{"compound": "Zr8Pt4B19", "space_group": "P-3m1", "method": "ML-DFT-r2SCAN", "bulk modulus [GPa]": 238}
{"compound": "LiTiSeN", "space_group": "P4/mmm", "method": "ML-r2SCAN+rVV10", "bulk modulus [GPa]": 105}
{"compound": "Pt10In15Y4La6", "space_group": "No. 6", "method": "ML-DFT-r2SCAN", "bulk modulus [GPa]": 90}
{"compound": "AlScRa2Se5", "space_group": "No. 36", "method": "ML-r2SCAN+rVV10", "bulk modulus [GPa]": 41.1}
{"compound": "Ni3Mg2La", "space_group": "No. 191", "method": "ML-DFT-r2SCAN", "bulk modulus [GPa]": 85}
{"compound": "In3RhLa2", "space_group": "No. 194", "method": "ML-DFT-r2SCAN", "bulk modulus [GPa]": 75}
{"compound": "InHf2ScN", "space_group": "No. 123", "method": "ML-DFT-r2SCAN", "bulk modulus [GPa]": 143}
{"compound": "ZnNi7P2", "space_group": "No. 139", "method": "ML-DFT-r2SCAN", "bulk modulus [GPa]": 201}